ML-DFT-r2SCAN predicts that PrNi₂Si₂ (space group I4/mmm) has an elastic constant (C12) of 65 GPa.